# Machine-learning estimates for possibly hypothetical materials (not first-principles results)

With ML-HSE06 with spin–orbit coupling, we obtain for an In$_{0.1875}$Al$_{0.8125}$As$_{0.625}$P$_{0.375}$/Al$_x$Ga$_{1-x}$As (x = 0.5) heterostructure, (001) orientation, at the in-plane lattice constant of InP (remark: this method failed a lab check) a valence band offset ΔE$_v$ (positive if lower in the second layer) of -0.31 eV.

Calculations on an In$_{0.1875}$Ga$_{0.8125}$As$_{0.6875}$Sb$_{0.3125}$/In$_x$Al$_{1-x}$As (x = 0.875) heterostructure, (001) orientation, at the in-plane lattice constant of InP with ML-HSE06 with spin–orbit coupling (remark: this method failed a lab check) yield a valence band offset ΔE$_v$ (positive if lower in the second layer) of 0.27 eV.

Calculations on In0.0625Al0.4375Ga0.5P/AlAs0.5P0.5 on GaAs(001) with ML-HSE06 with spin–orbit coupling (remark: this method failed a lab check) yield a valence band offset ΔE$_v$ (positive if lower in the second layer) of 0.16 eV.

With ML-HSE06 with spin–orbit coupling, we obtain for In0.125Al0.875N/In0.0625Al0.9375N on AlN(0001) (remark: this method failed a lab check) a valence band offset ΔE$_v$ (positive if lower in the second layer) of 0.20 eV.

With ML-HSE06 with spin–orbit coupling, we obtain for an Al$_x$Ga$_{1-x}$As (x = 0.1875)/In$_x$Ga$_{1-x}$As (x = 0.1875) heterostructure, (110) orientation, at the in-plane lattice constant of Si (remark: this method failed a lab check) a valence band offset ΔE$_v$ (positive if lower in the second layer) of -0.20 eV.

With ML-HSE06 with spin–orbit coupling, we obtain for an In$_{0.0625}$Al$_{0.8125}$Ga$_{0.125}$As/GaAs heterostructure, (001) orientation, at the in-plane lattice constant of In$_{0.1875}$Al$_{0.8125}$As (remark: this method failed a lab check) a valence band offset ΔE$_v$ (positive if lower in the second layer) of -0.50 eV.

Calculations on an Al$_x$Ga$_{1-x}$As (x = 0.6875)/In$_{0.25}$Ga$_{0.75}$As$_{0.25}$Sb$_{0.75}$ heterostructure, (001) orientation, at the in-plane lattice constant of InP with ML-HSE06 with spin–orbit coupling (remark: this method failed a lab check) yield a valence band offset ΔE$_v$ (positive if lower in the second layer) of -0.97 eV.

Calculations on an AlP$_{1-x}$Sb$_x$ (x = 0.375)/AlAs$_{1-x}$Sb$_x$ (x = 0.875) heterostructure, (110) orientation, at the in-plane lattice constant of GaSb with ML-HSE06 with spin–orbit coupling (remark: this method failed a lab check) yield a valence band offset ΔE$_v$ (positive if lower in the second layer) of -0.15 eV.

With ML-HSE06 with spin–orbit coupling, we obtain for GaAs0.875P0.125/In0.125Ga0.875As0.6875Sb0.3125 on AlSb(001) (remark: this method failed a lab check) a valence band offset ΔE$_v$ (positive if lower in the second layer) of -0.10 eV.

Calculations on an In$_{0.375}$Ga$_{0.625}$As$_{0.5625}$P$_{0.4375}$/Si heterostructure, (110) orientation, at the in-plane lattice constant of Ge with ML-HSE06 with spin–orbit coupling (remark: this method failed a lab check) yield a valence band offset ΔE$_v$ (positive if lower in the second layer) of 0.02 eV.

Calculations on an In$_{0.4375}$Ga$_{0.5625}$As$_{0.625}$P$_{0.375}$/Al$_x$Ga$_{1-x}$As (x = 0.875) heterostructure, (001) orientation, at the in-plane lattice constant of GaAs with ML-HSE06 with spin–orbit coupling (remark: this method failed a lab check) yield a valence band offset ΔE$_v$ (positive if lower in the second layer) of 0.44 eV.

With ML-HSE06 with spin–orbit coupling, we obtain for an In$_x$Ga$_{1-x}$As (x = 0.4375)/AlAs$_{1-x}$Sb$_x$ (x = 0.375) heterostructure, (001) orientation, at the in-plane lattice constant of GaP$_{0.375}$Sb$_{0.625}$ (remark: this method failed a lab check) a valence band offset ΔE$_v$ (positive if lower in the second layer) of 0.10 eV.

Calculations on an Al$_{0.6875}$Ga$_{0.3125}$P$_{0.375}$Sb$_{0.625}$/InAs$_{1-x}$P$_x$ (x = 0.625) heterostructure, (001) orientation, at the in-plane lattice constant of AlAs$_{0.375}$Sb$_{0.625}$ with ML-HSE06 with spin–orbit coupling (remark: this method failed a lab check) yield a valence band offset ΔE$_v$ (positive if lower in the second layer) of 0.38 eV.

With ML-HSE06 with spin–orbit coupling, we obtain for a GaAs$_{1-x}$Sb$_x$ (x = 0.4375)/GaAs$_{1-x}$Sb$_x$ (x = 0.6875) heterostructure, (001) orientation, at the in-plane lattice constant of InP (remark: this method failed a lab check) a valence band offset ΔE$_v$ (positive if lower in the second layer) of -0.21 eV.

Calculations on an In$_x$Ga$_{1-x}$P (x = 0.0625)/Al$_x$Ga$_{1-x}$P (x = 0.5) heterostructure, (001) orientation, at the in-plane lattice constant of GaAs with ML-HSE06 with spin–orbit coupling (remark: this method failed a lab check) yield a valence band offset ΔE$_v$ (positive if lower in the second layer) of 0.29 eV.

Calculations on an In$_x$Ga$_{1-x}$P (x = 0.3125)/Al$_x$Ga$_{1-x}$As (x = 0.875) heterostructure, (001) orientation, at the in-plane lattice constant of GaAs with ML-HSE06 with spin–orbit coupling (remark: this method failed a lab check) yield a valence band offset ΔE$_v$ (positive if lower in the second layer) of 0.08 eV.